Properties predicted by machine learning for real and hypothetical materials

When a-As₁₂Se₁₀S₇₈ (at.%) is calculated with ML-HSE06 (remark: a learned potential made the glass), the estimated gap without tail states is 2.93 eV.